Estimates for ideal, clean interfaces

Within surrogate r²SCAN+rVV10, the bcc Nb(110)/bcc Na(110) interface is found to have a W_sep of 1.2 J/m².
Within surrogate r²SCAN+rVV10, the tetragonal ZrSiS(001)/tetragonal Fe2B(101) interface is found to have a W_sep of 1.3 J/m².
Pnma Cr3C2(001) on Pm-3m TiIr3(110) was studied in surrogate r²SCAN+rVV10, where its W_sep equals 5.5 J/m².
the orthorhombic AuSn4(010)/cubic BaSnO3(100) interface was studied in surrogate r²SCAN+rVV10 (remark: this method failed a lab check: work of separation), where its W_sep equals 0.9 J/m².
the hexagonal MgTe(10-10)/orthorhombic Sn2S3(001) interface was studied in surrogate r²SCAN+rVV10, where its W_sep equals 0.3 J/m².
Within surrogate r²SCAN+rVV10, the AlB2-type ThNi2(10-11)/orthorhombic Ir2Si(001) interface is found to have a W_sep of 4.2 J/m².
Pm-3m LaPb3(111) on R-3m Bi2Se3(0001) was studied in surrogate r²SCAN+rVV10 (remark: this method failed a lab check: work of separation), where its W_sep equals 0.6 J/m².
P63/mmc MnTe(10-12) on P4/mmm K2PdCl4(111) was studied in surrogate r²SCAN+rVV10, where its W_sep equals 0.5 J/m².
the orthorhombic SrSnO3(001)/β-PbF2(110) interface was studied in surrogate r²SCAN+rVV10, where its W_sep equals 1 J/m².
the monoclinic BiO2(100)/α-CdP2(110) interface was studied in surrogate r²SCAN+rVV10, where its W_sep equals 1.1 J/m².
Within surrogate r²SCAN+rVV10, a Ta(110) coating on LiF(110) (remark: this method failed a lab check: a work of adhesion's change between two substrates) is found to have a W_sep of 0.8 J/m².
Within surrogate r²SCAN+rVV10, Fm-3m Th(111) on Immm Sr2PdO3(001) (remark: this method failed a lab check: work of separation) is found to have a W_sep of 1.6 J/m².
Within surrogate r²SCAN+rVV10, the α-Ti3SiC2(0001)/hexagonal Pt2B(10-10) interface is found to have a W_sep of 5.5 J/m².
the tetragonal Nb5Se4(110)/hexagonal Hf(0001) interface was studied in surrogate r²SCAN+rVV10, where its W_sep equals 2.6 J/m².
the TiSi2(010) (Fddd)/cubic LaPd3(100) interface was studied in surrogate r²SCAN+rVV10, where its W_sep equals 3.7 J/m².
Within surrogate r²SCAN+rVV10, the tetragonal CoSn2(101)/hexagonal SrAgP(10-10) interface (remark: this method failed a lab check: work of separation) is found to have a W_sep of 0.9 J/m².